Learned estimates of DFT results for known or invented materials (not simulated directly):

## In0.5Al0.5As0.5Sb0.5–In0.625Ga0.375As0.875Sb0.125 heterointerface, pseudomorphic on InAs(001)
ML-HSE06 with spin–orbit coupling results
remark: this method failed a lab check
hole barrier from the first layer into the second: -0.07 eV

## melt-quenched amorphous Si0.47Ta0.37La0.16Ox
ML-DFT (r2SCAN) results
remark: a learned potential made the glass
formation energy: -3.07 eV/atom

## KPt4Cd8 (I4/mmm)
ML-DFT (r2SCAN) results
shear modulus: 29.0 GPa

## melt-quenched amorphous Al–Se (18 at.% Al and 82 at.% Se)
ML-hybrid DFT (HSE06) results
remark: a learned potential made the glass
estimated gap without tail states: 2.06 eV